These calculated values have been blurred a little, so none is exact.

The change in electron Schottky barrier height that approximate r²SCAN (Ansatz, unrelaxed) assigns to the selenium impurity occupying silicon site 1 in plane 2, surrounded by 4 Si, at an amorphous Ti0.50Si0.50 contact on silicon (sample 23) is -0.44 eV.
For the transition level (3-/6-) below Ec for titanium incorporated on the hafnium sublattice next to interstitial hydrogen in HfO2 (Pca21) (remark: some electrons of Ti_Hf–H_i(-6) may be the host's own; Ti_Hf–H_i(-6) may not be converged), the approximate HSE value is about -0.07 eV.
For a bilayer with PtTe2 on top of MoS2 (remark: this method failed a lab check: barrier for holes), the valence band step from PtTe2 to MoS2 expected from approximate r²SCAN+rVV10 with HSE06 band edges is about -2.2 eV.
As for W on Hf's site next to interstitial H in HfZrO4 (Pc, an ordered alloy), the Eb for W_{Hf}^{0} + H_{i}^{1-} -> (W_{Hf}–H_{i})^{1-} (positive means attraction) with approximate PBE0 comes out at about 0.0 eV.
Estimated metastable acceptor level (0/1-) below Ec for Si on N's site next to interstitial H in beta-Si3N4 (P63/m) (approximate HSE): 0.75 eV.
Applied to P for Si in the film (site 3, with 3 Ti, 1 Ge and 2 Si as neighbours) at a contact of amorphous Ti0.50(Si,Ge)0.50 on Si0.5Ge0.5, sample 17, approximate r²SCAN (VASP, relaxed, cutoff ev: 420, datasets: semicore) gives the segregation energy relative to the bulk as about -0.9 eV.
Here the segregation energy from bulk Si for Te incorporated on Ge or Si sites at the boundary between the Si0.75Ge0.25 layer and the underlying Si(110) (0.6×10¹⁴ per cm²) (remark: the alloy is an ordered stand-in) is given by approximate r²SCAN as about -0.05 eV.
The approximate r²SCAN+rVV10 with HSE06 band edges data give the valence band step from Ba3Nb2O8 to LaCuOSe for a LaCuOSe(102)/Ba3Nb2O8(01-12) junction as about 3.75 eV.
If approximate HSE is used for phosphorus incorporated on the tellurium sublattice next to phosphorus incorporated on the tellurium sublattice in ZnTe, the resulting Eb for neutral defects (positive means attraction) is about -0.50 eV.
For the interface of Al0.625Ga0.375P with GaAs0.3125P0.6875, (110) orientation, at the in-plane lattice constant of Al0.625Ga0.375P, the valence band step from GaAs0.3125P0.6875 to Al0.625Ga0.375P at the approximate HSE06 + spin-orbit coupling level of theory is about -0.56 eV.
The migration energy (Em) for three-dimensional transport that approximate HSE assigns to Br_{i} migration in AlN (q=+1) (remark: In r2SCAN another form that isn't compact lies up to 0.2 eV below the one that the barrier counts from) is 1.6 eV.
